Output of a DFT surrogate for real and hypothetical materials (not first-principles results)

Formula, Space group, Method, Estimated energy band gap [eV]
Sr2ScUO6, P21/c, ML-HSE06 hybrid DFT, 3.99